## HfYSnN (R-3m)
ML-r²SCAN results
ρλ along the worst axis: 41.4 ×10⁻¹⁶ Ω m²